Estimated by a model fitted to DFT

We ran estimated r2SCAN+rVV10 on I4/mmm In(101) on I-42d CdSnAs2(110) (remark: this method failed a lab check: work of separation) and found that its interface separation energy is 0.8 J/m^2.

We ran estimated r2SCAN+rVV10 on Na$_2$Se (110) on a TiS$_3$ (001) substrate and found that its interface separation energy is 0.32 J/m^2.

When AlTi$_4$N$_3$ (0001) on a ScAl$_3$ (111) substrate is calculated with estimated r2SCAN+rVV10, the interface separation energy is 4.37 J/m^2.

When Pt$_3$Sn (111) deposited on sinoite-structured Si$_2$N$_2$O (010) is calculated with estimated r2SCAN+rVV10 (remark: this method failed its lab check), the work of interfacial separation per unit area is 2.03 J/m^2.

We ran estimated r2SCAN+rVV10 on Ti (0001) on an InGaP$_2$ (100) [zincblende (110)] substrate (remark: this method failed a lab check: work of separation) and found that its interface separation energy is 2.96 J/m^2.

When YB4 (100) deposited on Rb2PtCl6 (111) is calculated with estimated r2SCAN+rVV10 (remark: this method failed a lab check: work of separation), the interface separation energy is 1.09 J/m^2.

When Pd$_2$B (110) on a Cs$_2$SnCl$_6$ (111) substrate is calculated with estimated r2SCAN+rVV10 (remark: this method failed a lab check: work of separation), the interface separation energy is 0.57 J/m^2.

We ran estimated r2SCAN+rVV10 on AgMg (110) deposited on ZrO$_2$ (001) (baddeleyite type) (remark: this method failed a lab check: a work of adhesion's change between two substrates) and found that its work of interfacial separation per unit area is 1.16 J/m^2.

When WB (112) on a Ba$_2$PdF$_6$ (100) substrate is calculated with estimated r2SCAN+rVV10 (remark: this method failed a lab check: work of separation), the interface separation energy is 1.64 J/m^2.

We ran estimated r2SCAN+rVV10 on TmIn$_3$ (110) on an YNi$_2$ (110) substrate and found that its interface separation energy is 2.93 J/m^2.

When hexagonal NbN (10$\bar{1}$0) on a CaTe (100) substrate is calculated with estimated r2SCAN+rVV10 (remark: this method failed a lab check: work of separation), the interface separation energy is 0.51 J/m^2.

We ran estimated r2SCAN+rVV10 on Fd-3m MgAl2O4(100) on P4/nmm PbClF(001) and found that its interface separation energy is 1.09 J/m^2.

When Ni(111) on WC-ended W2C(110) (ζ-Fe2N structure) is calculated with estimated r2SCAN+rVV10 (remark: this method has passed no lab check, and failed one on pairs that react), the work of interfacial separation per unit area is 4.15 J/m^2.

We ran estimated r2SCAN+rVV10 on FePt (101) on a Ni$_2$Ge (100) substrate and found that its interface separation energy is 2.96 J/m^2.

We ran estimated r2SCAN+rVV10 on HfTe$_2$ (0001) on a CoPt (101) substrate and found that its interface separation energy is 0.98 J/m^2.

When ScB$_2$ (11$\bar{2}$0) on a Si (100) substrate is calculated with estimated r2SCAN+rVV10 (remark: this method failed a lab check: work of separation), the interface separation energy is 2.91 J/m^2.

We ran estimated r2SCAN+rVV10 on ScN (100) on a Ba$_3$SiO$_5$ (001) substrate and found that its interface separation energy is 0.82 J/m^2.

When Re (0001) on a MoSi$_2$ (101) substrate is calculated with estimated r2SCAN+rVV10, the interface separation energy is 4.59 J/m^2.

We ran estimated r2SCAN+rVV10 on Bi$_2$Te$_2$Se (0001) on a Ba$_4$Sb$_2$O (001) substrate and found that its interface separation energy is 0.44 J/m^2.

When Al$_3$Sc (111) deposited on Al$_2$O$_3$ (0001) (corundum type) is calculated with estimated r2SCAN+rVV10 (remark: this method failed a lab check: a work of adhesion's change between two substrates), the work of interfacial separation per unit area is 1.15 J/m^2.

We ran estimated r2SCAN+rVV10 on Im-3m K(110) on P6/mmm TaB2(10-11) and found that its interface separation energy is 0.97 J/m^2.

We ran estimated r2SCAN+rVV10 on Lu (0001) on a cubic CuI (100) substrate (remark: this method failed a lab check: work of separation) and found that its interface separation energy is 1.58 J/m^2.

We ran estimated r2SCAN+rVV10 on P6/mmm VB2(10-11) on Pnma Ni2Si(101) and found that its interface separation energy is 3.56 J/m^2.

When TaB (111) on an Al (100) substrate is calculated with estimated r2SCAN+rVV10, the interface separation energy is 3.61 J/m^2.